Surrogate-model predictions

| Compound | Method | Remark | Result |
|---|---|---|---|
| MnBi(10-10)/Ta(110) junction | estimated r2SCAN+rVV10 | - | work of interfacial separation 2.43 J/m^2 |
| P63/mmc Mg(0001) on Fm-3m Pt(111) | estimated r2SCAN+rVV10 | - | work of interfacial separation 3.78 J/m^2 |
| P-62m Pd2Si(10-10) on Pm-3m AuZn(110) | estimated r2SCAN+rVV10 | - | work of interfacial separation 2.62 J/m^2 |
| Ni3Sn4(100)/Pm(0001) junction | estimated r2SCAN+rVV10 | - | work of interfacial separation 3.17 J/m^2 |
| Y2BiO2(103)/Mo(111) junction | estimated r2SCAN+rVV10 | - | work of interfacial separation 2.1 J/m^2 |
| DyCl3(021)/LaYO3(110) junction | estimated r2SCAN+rVV10 | - | work of interfacial separation 0.79 J/m^2 |
| Na(110)/tetragonal MoO2(001) junction | estimated r2SCAN+rVV10 | - | work of interfacial separation 1.27 J/m^2 |
| NbTe4(100)/MoP(0001) junction | estimated r2SCAN+rVV10 | - | work of interfacial separation 2.55 J/m^2 |
| CdP2(100)/ZnGeP2(100) junction | estimated r2SCAN+rVV10 | - | work of interfacial separation 1.12 J/m^2 |
| CuAu(101)/Sr3P4(100) junction | estimated r2SCAN+rVV10 | this method failed a lab check: work of separation | work of interfacial separation 1.64 J/m^2 |
| Ba2Nb5O9(001)/Ru4Si3(001) junction | estimated r2SCAN+rVV10 | - | work of interfacial separation 1.64 J/m^2 |
| AgI(110)/monoclinic Ga2O3(100) junction | estimated r2SCAN+rVV10 | - | work of interfacial separation 0.21 J/m^2 |
| β-W(100)/NbTe2(10-1) junction | estimated r2SCAN+rVV10 | - | work of interfacial separation 2.11 J/m^2 |
| SnWO4(010)/CuInS2(103) junction | estimated r2SCAN+rVV10 | - | work of interfacial separation 0.41 J/m^2 |
| Ir2Si(001)/Ag2ZnSnS4(103) junction | estimated r2SCAN+rVV10 | this method failed a lab check: work of separation | work of interfacial separation 2.12 J/m^2 |
| BaMoO3(100)/La2O2Te(102) junction | estimated r2SCAN+rVV10 | this method failed a lab check: work of separation | work of interfacial separation 1.66 J/m^2 |
| BP(100)/SiC(110) (F-43m) junction | estimated r2SCAN+rVV10 | - | work of interfacial separation 3.78 J/m^2 |
| C2/m Nb6C5(11-1) on Pnma Ir3Si4(100) | estimated r2SCAN+rVV10 | - | work of interfacial separation 3.65 J/m^2 |
| Ga(001)/Cu2S(100) junction | estimated r2SCAN+rVV10 | this method failed a lab check: work of separation | work of interfacial separation 0.9 J/m^2 |
| BaNiF6(11-20)/Ba2PCl(10-14) junction | estimated r2SCAN+rVV10 | - | work of interfacial separation 2.45 J/m^2 |
| Ti2AlN(0001)/NaNO3(11-20) junction | estimated r2SCAN+rVV10 | this method failed a lab check: work of separation | work of interfacial separation 5.97 J/m^2 |
| hexagonal C(0001)/PbS(100) junction | estimated r2SCAN+rVV10 | this method failed a lab check: work of separation | work of interfacial separation 0.36 J/m^2 |
| MgF2(110) (rutile structure)–Au(111) interface | estimated r2SCAN+rVV10 | this method failed a lab check: a work of adhesion's change between two substrates | work of separation (WoS) 0.45 J/m^2 |
| CaPtO3(110)/In2Ge2O7(010) junction | estimated r2SCAN+rVV10 | - | work of interfacial separation 1.59 J/m^2 |